Estimated by a model fitted to DFT

When silicon-site vanadium neighboring silicon-site vanadium in 4H-carborundum is calculated with ML-estimated HSE06, the binding energy for neutral pair from neutral constituents (energy released on pairing) is 0.48 eV.